# Learned estimates of DFT results for real and hypothetical materials (not first-principles results)

Nb$_2$Pd$_8$Ge (niobium palladium germanide) (space group Immm), (031) facet by ML-DFT-r2SCAN => surface energy 1.70 J m⁻²